Values estimated by a neural network for possibly hypothetical materials (not simulated directly).

Within ML-DFT (r2SCAN), SiO₂/HfO₂ (amorphous, oxide dipole layer with Ta/Nb = 75/25) (remark: a learned potential made the glass; this method failed a lab check; the HfO2 is largely crystalline) is found to have a Vt shift of -0.207 V.
amorphous SiO2/HfO2 with an oxide layer of 75% Y and 25% Sr was studied in ML-DFT (r2SCAN) (remark: a learned potential made the glass; this method failed a lab check; the HfO2 is largely crystalline), where its Vt shift equals -0.636 V.
Within ML-DFT (r2SCAN), amorphous SiO2/HfO2 with an oxide layer of 75% Ta and 25% Y (remark: a learned potential made the glass; this method failed a lab check; the HfO2 is largely crystalline) is found to have a Vt shift of -0.167 V.
SiO₂/HfO₂ (amorphous, oxide dipole layer with Pm/Ga = 75/25) was studied in ML-DFT (r2SCAN) (remark: a learned potential made the glass; this method failed a lab check; the HfO2 is largely crystalline), where its Vt shift equals -0.436 V.
SiO₂/HfO₂ (amorphous, oxide dipole layer with Yb/Lu = 75/25) was studied in ML-DFT (r2SCAN) (remark: a learned potential made the glass; this method failed a lab check; the HfO2 is largely crystalline), where its Vt shift equals -0.262 V.
SiO₂/HfO₂ (amorphous, oxide dipole layer with Mg/Te = 50/50) was studied in ML-DFT (r2SCAN) (remark: a learned potential made the glass; this method failed a lab check; the HfO2 is largely crystalline), where its Vt shift equals -0.524 V.
SiO₂/HfO₂ (amorphous, oxide dipole layer with U/Ga = 75/25) was studied in ML-DFT (r2SCAN) (remark: a learned potential made the glass; this method failed a lab check; the HfO2 is largely crystalline), where its Vt shift equals -0.130 V.
SiO₂/HfO₂ (amorphous, oxide dipole layer with Cs/Po = 75/25) was studied in ML-DFT (r2SCAN) (remark: a learned potential made the glass; this method failed a lab check; the HfO2 is largely crystalline), where its Vt shift equals -1.936 V.
SiO₂/HfO₂ (amorphous, oxide dipole layer with Ho/P = 75/25) was studied in ML-DFT (r2SCAN) (remark: a learned potential made the glass; this method failed a lab check; the HfO2 is largely crystalline), where its Vt shift equals -0.316 V.
SiO₂/HfO₂ (amorphous, oxide dipole layer with Lu/Mo = 50/50) was studied in ML-DFT (r2SCAN) (remark: a learned potential made the glass; this method failed a lab check; the HfO2 is largely crystalline), where its Vt shift equals -0.119 V.
SiO₂/HfO₂ (amorphous, oxide dipole layer with V/U = 75/25) was studied in ML-DFT (r2SCAN) (remark: a learned potential made the glass; this method failed a lab check; the HfO2 is largely crystalline), where its Vt shift equals -0.241 V.
amorphous SiO₂/HfO₂ with a dipole layer of Yb oxide was studied in ML-DFT (r2SCAN) (remark: a learned potential made the glass; this method failed a lab check; the HfO2 is largely crystalline), where its Vt shift equals -0.253 V.
Within ML-DFT (r2SCAN), SiO₂/HfO₂ (amorphous, oxide dipole layer with Ce/Te = 50/50) (remark: a learned potential made the glass; this method failed a lab check; the HfO2 is largely crystalline) is found to have a Vt shift of -0.630 V.
SiO₂/HfO₂ (amorphous, oxide dipole layer with B/V = 75/25) was studied in ML-DFT (r2SCAN) (remark: a learned potential made the glass; this method failed a lab check; the HfO2 is largely crystalline), where its Vt shift equals -0.163 V.
SiO₂/HfO₂ (amorphous, oxide dipole layer with Ta/V = 50/50) was studied in ML-DFT (r2SCAN) (remark: a learned potential made the glass; this method failed a lab check; the HfO2 is largely crystalline), where its Vt shift equals -0.288 V.
amorphous SiO2/HfO2 with an oxide layer of Ag was studied in ML-DFT (r2SCAN) (remark: a learned potential made the glass; this method failed a lab check; the HfO2 is largely crystalline), where its Vt shift equals -0.945 V.
amorphous SiO2/HfO2 with an oxide layer of 50% B and 50% P, at 3.6×10¹⁴ cations/cm² was studied in ML-DFT (r2SCAN) (remark: a learned potential made the glass; this method failed a lab check; the HfO2 is largely crystalline), where its Vt shift equals -0.355 V.
Within ML-DFT (r2SCAN), amorphous SiO2/HfO2 with an oxide layer of 75% Y and 25% Pb (remark: a learned potential made the glass; this method failed a lab check; the HfO2 is largely crystalline) is found to have a Vt shift of -0.564 V.
SiO₂/HfO₂ (amorphous, oxide dipole layer with Ca/Eu = 75/25) was studied in ML-DFT (r2SCAN) (remark: a learned potential made the glass; this method failed a lab check; the HfO2 is largely crystalline), where its Vt shift equals -0.768 V.
SiO₂/HfO₂ (amorphous, oxide dipole layer with Mg/Mo = 50/50) was studied in ML-DFT (r2SCAN) (remark: a learned potential made the glass; this method failed a lab check; the HfO2 is largely crystalline), where its Vt shift equals -0.234 V.
Within ML-DFT (r2SCAN), SiO₂/HfO₂ (amorphous, oxide dipole layer with Sm/Ba = 75/25) (remark: a learned potential made the glass; this method failed a lab check; the HfO2 is largely crystalline) is found to have a Vt shift of -0.791 V.
Within ML-DFT (r2SCAN), SiO₂/HfO₂ (amorphous, oxide dipole layer with Sr/Nd = 75/25) (remark: a learned potential made the glass; this method failed a lab check; the HfO2 is largely crystalline) is found to have a Vt shift of -1.045 V.
SiO₂/HfO₂ (amorphous, oxide dipole layer with Sn/In = 75/25) was studied in ML-DFT (r2SCAN) (remark: a learned potential made the glass; this method failed a lab check; the HfO2 is largely crystalline), where its Vt shift equals -0.043 V.
Within ML-DFT (r2SCAN), amorphous SiO2/HfO2 with an oxide layer of 50% Nb and 50% Pr (remark: a learned potential made the glass; this method failed a lab check; the HfO2 is largely crystalline) is found to have a Vt shift of -0.338 V.